Formula; Symmetry; Theory; ΔE_f [eV/atom]
InGaSb2; R3m; ML-r2SCAN; -0.2
orthorhombic ordered Sr₀.₅Ca₀.₅Hf₀.₅Zr₀.₅P₂; Imm2; ML-r2SCAN; -1.4